Machine-learning estimates, not calculations

ML-HSE06 run on alpha-quartz GeO2 [P3121], Be on Ge's site next to Mn on Ge's site (remark: shallow levels aren't counted) finished: transition level above valence band (0/-1) = 2.24 eV
estimated HSE06 run on w-AlN, beryllium–cadmium complex (Be_Al–Cd_Al) (remark: shallow levels aren't counted) finished: transition level above valence band (+1/0) = 0.22 eV
estimated HSE06 run on bixbyite In2O3 [Ia-3, No. 206], copper–oxygen complex (Cu_i–O_i) (remark: shallow levels aren't counted) finished: transition level above valence band (+3/+2) = 0.35 eV
ML-estimated HSE06 run on monoclinic ZrO2 [P21/c, No. 14], nitrogen–tin complex (N_O–Sn_Zr) (remark: shallow levels aren't counted) finished: transition level above valence band (+2/-1) = 1.87 eV
ML-HSE06 run on zinc blende InP [F-43m, No. 216], sodium–silicon complex (Na_In–Si_In) (remark: shallow levels aren't counted) finished: transition level above valence band (+1/0) = 0.01 eV
surrogate HSE06 run on h-BN, chlorine–phosphorus complex (Cl_N–P_N) (remark: shallow levels aren't counted) finished: transition level above valence band (+2/0) = 3.3 eV
ML-estimated HSE06 run on zinc blende GaAs [F-43m, No. 216], fluorine–tellurium complex (F_As–Te_As) (remark: shallow levels aren't counted) finished: transition level above valence band (+3/+1) = 0.29 eV
ML-predicted HSE06 run on monoclinic InGaZnO4 [P2/m, No. 10], selenium–zirconium complex (Se_O–Zr_In), chemically ordered alloy (remark: shallow levels aren't counted) finished: transition level above valence band (+3/+1) = 0.61 eV
ML-HSE06 run on sinoite (Si2N2O), beryllium–phosphorus complex (Be_Si–P_Si) (remark: shallow levels aren't counted) finished: transition level above valence band (-1/-3) = 5.92 eV
surrogate HSE06 run on monoclinic HfO2, arsenic–tantalum complex (As_Hf–Ta_Hf) (remark: shallow levels aren't counted) finished: transition level above valence band (-3/-4) = 5.65 eV
estimated HSE06 run on anatase TiO2, boron–lithium complex (B_Ti–Li_i) (remark: shallow levels aren't counted) finished: transition level above valence band (+1/0) = 0.84 eV
surrogate HSE06 run on β-Ga2O3 [C2/m, No. 12], germanium–sodium complex (Ge_Ga–Na_i) (remark: shallow levels aren't counted) finished: transition level above valence band (+2/0) = 4.03 eV
surrogate HSE06 run on hexagonal GaN, carbon–chromium complex (C_Ga–Cr_i) (remark: shallow levels aren't counted) finished: transition level above valence band (+4/+3) = 0.13 eV
ML-estimated HSE06 run on rhombohedral LaAlO3 [R-3c, No. 167], strontium–lithium complex (Sr_Al–Li_i) (remark: shallow levels aren't counted) finished: transition level above valence band (+3/+2) = 0.07 eV
ML-predicted HSE06 run on 4H-SiC [P63mc, No. 186], nitrogen–ruthenium complex (N_C–Ru_C) (remark: shallow levels aren't counted) finished: transition level above valence band (+5/+4) = 0.1 eV
ML-predicted HSE06 run on alpha-quartz SiO2 [P3221], interstitial K next to interstitial O (remark: shallow levels aren't counted) finished: transition level above valence band (0/-1) = 3.25 eV